Estimates for ideal, clean interfaces

- ZrPtGe (100) on ThGe (100): ML-r2SCAN+rVV10 W$_{sep}$ 2.5 J/m²
- HoRh (100) on TiSi (210): ML-r2SCAN+rVV10 W$_{sep}$ 3.8 J/m²
- NiS (11$\bar{2}$0) on WC (10$\bar{1}$1): ML-r2SCAN+rVV10 W$_{sep}$ 3.1 J/m²
- P4/nmm Ba2OTe(001) on R-3m BaTiF6(10-10): ML-r2SCAN+rVV10 W$_{sep}$ 0.3 J/m²
- Hf$_{2}$Ge (101) on WB (001): ML-r2SCAN+rVV10 W$_{sep}$ 3.6 J/m²
- V$_{2}$C (110) on LaInO$_{3}$ (001): ML-r2SCAN+rVV10 (remark: this method failed a lab check: work of separation) W$_{sep}$ 3.4 J/m²
- Ba$_{3}$SnO (110) on Ca$_{3}$SiO (100): ML-r2SCAN+rVV10 (remark: this method failed a lab check: work of separation) W$_{sep}$ 0.8 J/m²
- AlB$_{2}$ (10$\bar{1}$2) on KN$_{3}$ (001): ML-r2SCAN+rVV10 (remark: this method failed a lab check: work of separation) W$_{sep}$ 1.1 J/m²
- Ir$_{2}$Si (010) on ZrSe$_{3}$ (001): ML-r2SCAN+rVV10 (remark: this method failed a lab check: work of separation) W$_{sep}$ 1.2 J/m²
- Rh$_{2}$P (111) on Ca$_{2}$ZnN$_{2}$ (110): ML-r2SCAN+rVV10 (remark: this method failed a lab check: work of separation) W$_{sep}$ 1.8 J/m²
- P4/mmm CuAu(101) on Fm-3m PmPo(100): ML-r2SCAN+rVV10 W$_{sep}$ 1.9 J/m²
- ScPtSb (110) on cubic BN (110): ML-r2SCAN+rVV10 W$_{sep}$ 1.2 J/m²
- Cu$_{3}$Sn (001) on SrCuAs (10$\bar{1}$2): ML-r2SCAN+rVV10 (remark: this method failed a lab check: work of separation) W$_{sep}$ 1.3 J/m²
- TiTc (110) on HfTe$_{2}$ (0001): ML-r2SCAN+rVV10 W$_{sep}$ 1.4 J/m²
- La$_{3}$TaO$_{7}$ (100) on Sr$_{2}$B$_{2}$O$_{5}$ (001): ML-r2SCAN+rVV10 W$_{sep}$ 1 J/m²
- XeF$_{4}$ (10$\bar{2}$) on NaLuS$_{2}$ (10$\bar{1}$4): ML-r2SCAN+rVV10 W$_{sep}$ 0.8 J/m²